{"compound": "Fd-3m ZrW2(110) on F-43m DyNiSb(110)", "method": "ML-r²SCAN+rVV10", "remark": "this method failed a lab check", "separation work [J/m^2]": 3.3}
{"compound": "amorphous In43Se57", "method": "ML-r²SCAN+rVV10", "remark": "a learned potential made the glass", "modulus of elasticity [GPa]": 37}
{"compound": "rock-salt KH (100)/stannite Cu2CdSnTe4 (101) stack", "method": "ML-r²SCAN+rVV10 with HSE06 band edges", "valence band discontinuity ΔE_v (positive if higher in the film) [eV]": -1.1}
{"compound": "Ti2Co2BiSb", "space_group": "P2_1/c, No. 14", "method": "ML-DFT-r2SCAN", "ε_∞": 22}
{"compound": "β-Al1.25In0.25Ga0.5O3/β-Al0.75In0.5Ga0.75O3 (substrate: β-Al1.25Ga0.75O3(001))", "method": "an ML model of a dielectric-dependent hybrid + spin-orbit coupling", "remark": "this method failed a lab check", "valence band discontinuity ΔE_v (positive if higher in the first layer) [eV]": -0.4}
{"compound": "K0.5Ag0.5Nb0.75Sb0.25O3/Ca0.5Pb0.5Hf0.75Ti0.25O3 (substrate: BaTiO3(001))", "method": "an ML model of a dielectric-dependent hybrid + spin-orbit coupling", "remark": "this method failed a lab check", "conduction band discontinuity ΔE_c (positive if higher in the second layer) [eV]": 1.5}
{"compound": "RaCdO2(101)", "space_group": "Pnma, No. 62", "method": "ML-r²SCAN+rVV10", "specific surface energy [J/m^2]": 0.9}
{"compound": "Mg2AgBiSe4", "space_group": "I-42m", "method": "ML-DFT-HSE06", "formation energy per atom [eV atom⁻¹]": -0.8}
{"compound": "InAlAs (In content 56.25%)/In0.5Al0.5As0.75Sb0.25 (substrate: InAs(110))", "method": "ML-HSE06 + spin-orbit coupling", "remark": "this method failed a lab check", "conduction band discontinuity ΔE_c (positive if higher in the second layer) [eV]": 0.2}
{"compound": "SrAg7Bi3F20", "space_group": "P1, No. 1", "method": "ML-DFT-r2SCAN", "predicted E_g [eV]": 0.3}
{"compound": "amorphous SiO2/HfO2 with an oxide layer of 50% Rb and 50% Sr", "method": "ML-DFT-r2SCAN", "remark": "a learned potential made the glass; this method failed a lab check; the HfO2 is largely crystalline", "ΔV_th [V]": -1.77}
{"compound": "PHF4", "space_group": "P21/c", "system": "(100) surface", "method": "ML-r²SCAN+rVV10", "specific surface energy [J/m^2]": 0.1}
{"compound": "single-layer Bi2Se3 on a Pd (100) electrode", "method": "ML-r²SCAN+rVV10 with HSE06 band edges", "remark": "this method failed a lab check", "n-type barrier height [eV]": -0.5}
{"compound": "Ti2FePdSb2", "space_group": "I-42d, No. 122", "method": "ML-DFT-r2SCAN", "remark": "without LO-TO splitting", "ω_max(Γ) [cm-1]": 282}
{"compound": "amorphous zirconium aluminum strontium lanthanum oxynitride (Zr0.4Al0.34Sr0.23La0.03O1.172N0.275)", "method": "ML-r²SCAN with HSE06's shift", "remark": "a learned potential made the glass; this method failed a lab check", "predicted optical band gap (Tauc) [eV]": 4.0}
{"compound": "LiYHf2N4", "space_group": "P-1, No. 2", "method": "ML-DFT-HSE06", "predicted E_g [eV]": 1.7}
{"compound": "Sr3YGa5Pd2", "space_group": "C2/m, No. 12", "method": "ML-DFT-r2SCAN", "plasma energy ħω_p [eV]": 3.0}
{"compound": "MnAl2O3S", "space_group": "P2_1, No. 4", "method": "ML-DFT-r2SCAN", "m_e* [mₑ]": 0.6}
{"compound": "SiO2 (100) [I-42d]/trigonal MgO2H2 (0001) stack", "method": "ML-r²SCAN+rVV10 with HSE06 band edges", "valence band discontinuity ΔE_v (positive if higher in the film) [eV]": -2.2}
{"compound": "CsNpO2(CO3)", "space_group": "P6_3/mmc, No. 194", "method": "ML-r²SCAN+U", "effective hole mass [mₑ]": 38}
{"compound": "Sb dissolved in Cu at 850 K", "method": "ML-DFT-r2SCAN", "grain-boundary segregation free energy ΔG_seg [eV]": -0.7}
{"compound": "Sc3Nb on amorphous Al2O3 with 7 O/nm² between them", "method": "ML-DFT-r2SCAN", "remark": "a learned potential made the glass; this method failed a lab check", "WF_eff [eV]": 3.2}
{"compound": "β-Ga2O3/β-(Al0.125Ga0.875)2O3 (substrate: β-Al2S3(010))", "method": "an ML model of a dielectric-dependent hybrid + spin-orbit coupling", "remark": "this method failed a lab check", "conduction band discontinuity ΔE_c (positive if higher in the second layer) [eV]": 0.2}
{"compound": "Ba3Ga7Al2", "space_group": "R-3m, No. 166", "method": "ML-DFT-r2SCAN", "shear modulus of elasticity [GPa]": 29}